| compound | space group | case | method | work function [eV] |
|---|---|---|---|---|
| ZrNbGe | I4/mmm | (100) surface | ML-r2SCAN | 3.95 |